Q: What does ML-DFT (r2SCAN) give for HfFe6Ge6(0001) (P6/mmm, no. 191)?
A: The vacuum work function is 5.04 eV.

Task: estimate the ML-hybrid DFT (HSE06) result for Au2InAsSe4 (P1, no. 1).
Answer: predicted Eg 1.28 eV

Q: What does ML-r2SCAN+rVV10 with HSE06 band edges give for Ima2 Ca2Ga2O5(010) covered by Pnnm OsSb2(010)?
A: The hole barrier from OsSb2 into Ca2Ga2O5 is 2.00 eV.

Q: What does ML-DFT (r2SCAN) give for Ta and Y on each other's sites in YTaO4 (P2/c) (charge: 0)?
A: The total energy change on exchanging the positions of two nearby atoms is 2.65 eV.

Task: estimate the ML-DFT (r2SCAN) result for CrSi35C36(0001) (P3m1, no. 156).
Answer: surface energy σ 3.43 J/m^2

Task: estimate the ML-r2SCAN+D3 result for Ge–Si–Se glass (24 at.% Ge, 9 at.% Si and 67 at.% Se) (remark: a learned potential made the glass).
Answer: predicted gap without tail states 1.76 eV

Q: What does ML-r2SCAN+rVV10 with HSE06 band edges give for P63/mmc K3Sb(0001) on Pnma YCrO3(100)?
A: The hole barrier from K3Sb into YCrO3 is 2.45 eV.

Q: What does ML-DFT (r2SCAN) give for Sc2Hf3Co2 (C2/m)?
A: The E_f is -0.13 eV/atom.

Q: What does ML-DFT (r2SCAN) give for a neutral oxygen monovacancy (VO) in CdDy2O4 (Pnma, no. 62) (at the O-rich extreme)?
A: The ΔEf is 4.29 eV.

Task: estimate the ML-HSE06+SOC result for the Cd0.6875Zn0.3125Se/Cd0.5625Hg0.4375Se heterojunction (substrate: CdSe(001)) (remark: this method failed a lab check).
Answer: electron barrier from Zn0.3125Cd0.6875Se into Hg0.4375Cd0.5625Se -0.68 eV

Task: estimate the ML-r2SCAN+rVV10 with HSE06 band edges result for gold incorporated on the selenium sublattice (AuSe) in Zn3Be3Se4S2 (I-42d, no. 122) (remark: further charges may be stable).
Answer: acceptor ionization energy (0/−) 1.76 eV

Task: estimate the ML-r2SCAN+rVV10 result for amorphous Zn47Ge23In21Ga9 oxide (remark: a learned potential made the glass).
Answer: formation energy relative to the pure elements -1.71 eV/atom

Q: What does ML-r2SCAN+U give for ZnPbSiO4 (P1, no. 1)?
A: The electron effective mass m* is 0.96 m0.

Task: estimate the ML-hybrid DFT (HSE06) result for the hydrogen interstitial (H_{i}) in silicon (Fd-3m, no. 227) (remark: further charges may be stable).
Answer: donor level (+/0) above Ev 0.78 eV

Q: What does ML-RPBE give for Sc10Mn9Ge3Pd8(001) (P-4m2, no. 115)?
A: The RPBE Ead(CO) is -1.64 eV.

Task: estimate the ML-DFT (r2SCAN) result for the VRh/CdZnTe2(001) interface.
Answer: interface energy E_int 0.83 J/m^2

Task: estimate the ML-HSEsol result for Zn3Hg9Sb4I6Br2Cl4 (P2, no. 3).
Answer: high-frequency dielectric constant ε∞ 5.72

Task: estimate the ML-DFT (PBEsol) result for TlSnO3 (P-31m, no. 162).
Answer: bulk modulus B 84 GPa

Task: estimate the ML-r2SCAN+rVV10 result for CsRh6Te2 (P4/mmm).
Answer: free-carrier plasma frequency 3.19 eV

Task: estimate the ML-r2SCAN+rVV10 result for Cd2Cu3Te2AsF3 (Pm, no. 6).
Answer: bulk modulus B 50.0 GPa

Task: estimate the ML-r2SCANh result for Y7PmNb8O32 (C2, no. 5).
Answer: E_f -3.47 eV/atom

Task: estimate the ML-r2SCAN+rVV10 with HSE06 band edges result for I4/mmm Bi2O2Se(103) covered by P6_3/mmc WS2(0001).
Answer: hole barrier from WS2 into Bi2O2Se 0.12 eV

Task: estimate the ML-HSE06+SOC result for Al0.625Ga0.375N/In0.0625Al0.875Ga0.0625N on Al0.25Ga0.75N(0001) (remark: this method failed a lab check).
Answer: hole barrier from Al0.625Ga0.375N into In0.0625Al0.875Ga0.0625N 0.14 eV

Task: estimate the ML-r2SCAN+rVV10 with HSE06 band edges result for Pmmn TaNi3(010) on C2/c PrNbO4(010) (remark: this method failed a lab check; 4f levels left out).
Answer: ΦBn 0.88 eV

Q: What does ML-r2SCAN+rVV10 with HSE06 band edges give for the Pt(001)/monoclinic tungsten trioxide-type WO3(−101) interface?
A: The ΦBn is 0.11 eV.

Q: What does ML-DFT (r2SCAN) give for SrZnAl2S5 (C2/m) (at 300 K)?
A: The phonon thermal conductivity of the isotopically pure crystal is 1.60 W/m-K.

Task: estimate the ML-DFT (r2SCAN) result for the YIn3/AlGaAs2(001) interface.
Answer: interface energy E_int 0.12 J/m^2

Task: estimate the ML-r2SCAN, quasi-harmonic to first order result for TaMnFe (Imma, no. 74).
Answer: mean linear thermal expansion coefficient at 300 K from r2SCAN 7.5 ppm/K

Q: What does ML-r2SCAN+rVV10 give for Ag7Hg7GeP7S30 (I-4, no. 82)?
A: The electron effective mass m* is 0.30 m0.

Task: estimate the ML-r2SCAN+rVV10 with HSE06 band edges result for P3_221 SiO2(10-10) covered by Fd-3m Ca2Ta2O7(110), lattice match 2.
Answer: hole barrier from Ca2Ta2O7 into SiO2 2.60 eV

Q: What does ML-DD-RSH-CAM with spin-orbit coupling give for SrAg2GeSe4 (Ama2)?
A: The predicted Eg is 1.83 eV.

Task: estimate the ML-r2SCAN+rVV10 result for Zn6In5Sn9Sb9 (P4/nmm, no. 129).
Answer: bulk modulus B 50.5 GPa